Estimates only: a machine-learned model predicted what each named method would give, and no value below is a calculation or measurement. Some random noise has been added.

As for the defect in germanium made by adding the vanadium interstitial to a monovacancy with two B substituted in its first shell, the neutral-interstitial binding energy with ML-estimated HSE06 comes out at about 4.1 eV.
The ML-estimated HSE06 complex binding energy (sum of the two neutral formation energies minus that of the neutral pair) for Mg at a site normally held by Ge paired with the S interstitial at nearest-neighbour distance in Ge is 1.39 eV.
When interstitial C at the interface between Rh2Sb and Si(001) (remark: an idealized interface) is treated with ML-estimated r2SCAN, the interface segregation energy is -2.2 eV.
Note on substitutional Sb on the Si site sitting between the Ir film and the Si(001) surface (remark: an idealized interface): interface segregation energy (referenced to the dopant inside the semiconductor, negative if the best interface site attracts it) with ML-estimated r2SCAN is about -1.4 eV.
Question: For the 1NN complex of a single Cr interstitial with an interstitial Sc atom in anatase TiO2, what is the binding energy (cost of moving the two defects far apart, all species neutral) in ML-estimated HSE06? Answer: about -0.1 eV.
In ML-estimated r2SCAN, the interface segregation energy (referenced to the dopant inside the semiconductor, negative if the best interface site attracts it) associated with an interface between Pd3Pb and SiGe(001) containing the Bi-on-Si substitution (remark: an idealized interface) is -1.8 eV.
The ML-estimated r2SCAN value of the segregation energy (dopant energy at the best interface site minus that inside the semiconductor) for one Na atom in an interstitial position at the interface that Si(001) forms with LaGe (remark: an idealized interface) is -0.5 eV.
ML-estimated HSE06 puts the neutral-state binding energy for one Zr atom in an interstitial position in the first coordination shell of Ti on the Zn sublattice in zinc-blende ZnS at 1.2 eV.
